{"formula": "glassy In-Nb-Si-Al-O (cation ratio In:Nb:Si:Al = 56:21:12:11)", "xc": "ML-r2SCAN", "remark": "a learned potential made the glass", "zero-frequency dielectric constant": 15.1}
{"formula": "glassy molybdenum-arsenic-antimony-selenium (31 at.% Mo, 12 at.% As, 6 at.% Sb and 51 at.% Se)", "xc": "ML-r2SCAN", "remark": "a learned potential made the glass", "zero-frequency dielectric constant": 15.9}